Approximate values from a learned model for materials that may not exist (not simulated directly).

Lu₃Si₅–InAlP₂ (001) interface by ML-r2SCAN with HSE06 band edges (remark: this method failed a lab check) => Ec − EF at the interface 0.9 eV
TaB₂–GaN (0001̄) interface by ML-r2SCAN with HSE06 band edges (remark: this method failed a lab check) => Ec − EF at the interface 0.9 eV
NiB–diamond (110) interface by ML-r2SCAN with HSE06 band edges (remark: this method failed a lab check) => Ec − EF at the interface 4.4 eV
NbB–CdTe (110) interface by ML-r2SCAN with HSE06 band edges (remark: this method failed a lab check) => Ec − EF at the interface 0.0 eV
Rh₂P–4H-SiC (0001̄) interface by ML-r2SCAN with HSE06 band edges (remark: this method failed a lab check) => Ec − EF at the interface 1.1 eV
PtAl2 on CdS(0001) by ML-r2SCAN with HSE06 band edges (remark: this method failed a lab check) => Ec − EF at the interface 0.0 eV
Zr₂Ga–H-terminated diamond (111) interface by ML-r2SCAN with HSE06 band edges (remark: this method failed a lab check) => Ec − EF at the interface 4.6 eV
WRh₃–AlGaN₂ (0001̄) interface by ML-r2SCAN with HSE06 band edges (remark: this method failed a lab check) => Ec − EF at the interface 2.2 eV
PtTe₂–ZnO (0001) interface by ML-r2SCAN with HSE06 band edges (remark: this method failed a lab check) => Ec − EF at the interface -0.5 eV
Ta₅Si₃–c-BN (001) interface by ML-r2SCAN with HSE06 band edges (remark: this method failed a lab check) => Ec − EF at the interface 3.1 eV
Mg–4H-SiC (0001) interface by ML-r2SCAN with HSE06 band edges (remark: this method failed a lab check) => Ec − EF at the interface 1.1 eV
Ta3B4 on diamond(111) by ML-r2SCAN with HSE06 band edges (remark: this method failed a lab check) => Ec − EF at the interface 4.4 eV
MoP on AlN(0001) by ML-r2SCAN with HSE06 band edges (remark: this method failed a lab check) => Ec − EF at the interface 2.2 eV
ZrB₂–α-Ga₂O₃ (0001) interface by ML-r2SCAN with HSE06 band edges (remark: this method failed a lab check) => Ec − EF at the interface 0.2 eV
Mo₅Si₃–c-BN (001) interface by ML-r2SCAN with HSE06 band edges (remark: this method failed a lab check) => Ec − EF at the interface 3.2 eV
InBi–diamond (111) interface by ML-r2SCAN with HSE06 band edges (remark: this method failed a lab check) => Ec − EF at the interface 4.1 eV
YNi–AlAs (110) interface by ML-r2SCAN with HSE06 band edges (remark: this method failed a lab check) => Ec − EF at the interface 0.6 eV
ScIr–CdS (0001) interface by ML-r2SCAN with HSE06 band edges (remark: this method failed a lab check) => Ec − EF at the interface -0.2 eV
NiZn–c-BN (110) interface by ML-r2SCAN with HSE06 band edges (remark: this method failed a lab check) => Ec − EF at the interface 2.7 eV
TaPt3 on O-terminated diamond(001) by ML-r2SCAN with HSE06 band edges (remark: this method failed a lab check) => Ec − EF at the interface 3.1 eV
HfNi₂Ga–InAlP₂ (001) interface by ML-r2SCAN with HSE06 band edges (remark: this method failed a lab check) => Ec − EF at the interface 1.0 eV
NbB on InP(001) by ML-r2SCAN with HSE06 band edges (remark: this method failed a lab check) => Ec − EF at the interface 0.4 eV
TaRu–AlGaN₂ (0001̄) interface by ML-r2SCAN with HSE06 band edges (remark: this method failed a lab check) => Ec − EF at the interface 1.6 eV
Er₃Si₅–N-terminated diamond (110) interface by ML-r2SCAN with HSE06 band edges (remark: this method failed a lab check; 4f levels left out) => Ec − EF at the interface 2.5 eV
Nb3Sn on Ga2AsSb(110) by ML-r2SCAN with HSE06 band edges (remark: this method failed a lab check) => Ec − EF at the interface 0.1 eV
ScAs–GaN (101̄0) interface by ML-r2SCAN with HSE06 band edges (remark: this method failed a lab check) => Ec − EF at the interface 1.0 eV
Er₅Si₃–Si (110) interface, with P segregated at the interface by ML-r2SCAN with HSE06 band edges (remark: this method failed a lab check; 4f levels left out) => Ec − EF at the interface 0.3 eV
Ru₂B₃–c-BN (110) interface by ML-r2SCAN with HSE06 band edges (remark: this method failed a lab check) => Ec − EF at the interface 2.8 eV
Ti₃Ga–Si (111) interface, with Pt segregated at the interface by ML-r2SCAN with HSE06 band edges (remark: this method failed a lab check) => Ec − EF at the interface 0.4 eV
LuSi on BAs(110) by ML-r2SCAN with HSE06 band edges (remark: this method failed a lab check) => Ec − EF at the interface 1.5 eV
MoAl₅–diamond (110) interface by ML-r2SCAN with HSE06 band edges (remark: this method failed a lab check) => Ec − EF at the interface 4.4 eV
α-FeSi2 on c-BN(001) by ML-r2SCAN with HSE06 band edges (remark: this method failed a lab check) => Ec − EF at the interface 3.0 eV